Estimates for ideal, clean interfaces

Within ML-r2SCAN+rVV10, the orthorhombic Nb3B4 (001)/hexagonal Y5Ge3 (10-10) interface is found to have an interface separation energy of 3.15 J/m^2.

Within ML-r2SCAN+rVV10, Fm-3m LaS(100) on P63/mmc MnTe(10-10) (remark: this method failed a lab check: work of separation) is found to have an interface separation energy of 0.8 J/m^2.

the Al (001)/KTaO3 (110) (cubic perovskite type) interface was studied in ML-r2SCAN+rVV10 (remark: this method failed a lab check: a work of adhesion's change between two substrates), where its work of interfacial separation per unit area equals 1.12 J/m^2.

Within ML-r2SCAN+rVV10, the H-phase Ti2AlN (0001)/tetragonal CoPt (100) interface is found to have an interface separation energy of 5.66 J/m^2.